Approximate values: calculated results with some random noise added.

Within approximate DFT-HSE06, the migration barrier for 3D diffusion for Cl migration by the interstitial mechanism in Si (Fd-3m, diamond-cubic, charge +1) (remark: The program warned of excitonic_instability at the lowest form or on the highest hop, so an electronic state may not be the lowest; At the highest saddle the closed shell isn't the lowest electronic state) comes to about 2.4 eV.
The predicted migration barrier for 3D diffusion for vacancy-assisted diffusion of substitutional B on In sites in In₂O₃ (Ia3̄, #206, bixbyite, -3 charge state), using approximate DFT-r2SCAN, is 2.47 eV.
Estimated migration barrier for 3D diffusion for vacancy-assisted diffusion of substitutional B on Si sites in NiSi₂ (Fm3̄m, #225, fluorite-type) (approximate DFT-r2SCAN): about 1.6 eV.
The approximate DFT-HSE06 migration barrier within the (0 0 1) plane for Znᵢ migration in AlN (+2 charge state) is about 1.0 eV.
With exchange and correlation described by approximate DFT-r2SCAN, the migration barrier for 3D diffusion for vacancy-assisted diffusion of substitutional F on N sites in NTi is 2.29 eV.
Note that the approximate DFT-HSE06 migration barrier within the (0 0 1) plane for S migration by the vacancy mechanism in GeO2 (P42/mnm, rutile, on O's site, paired with a vacancy of O, charge +2) is 1.89 eV.
The entry for Mo migration by the interstitial mechanism in HfSiO4 (I41/amd, zircon-type, charge +2, unpaired electrons: 2) records the approximate DFT-HSE06 ΔE_m ([0 0 1] direction) as 1.23 eV.
This section concerns Liᵢ migration in GeO₂ (P3₁21, #152, α-quartz, +1 charge state), whose ΔE_m ([0 0 1] direction) in approximate DFT-r2SCAN is about 0.23 eV.
The ΔE_m ([0 0 1] direction) that approximate DFT-HSE06 assigns to Taᵢ migration in GeO₂ (P4₂/mnm, #136, rutile, +3 charge state) is 2.7 eV.
For Liᵢ migration in Al₂O₃ (R3̄c, #167, corundum, +1 charge state), we find the approximate DFT-HSE06 migration barrier within the (0 0 1) plane to be 2.48 eV.
The value we adopt for the approximate DFT-r2SCAN migration barrier for 3D diffusion of vacancy-assisted diffusion of substitutional Ni on Ta sites in CTa (Fm3̄m, #225, rock-salt) is about 3.79 eV.
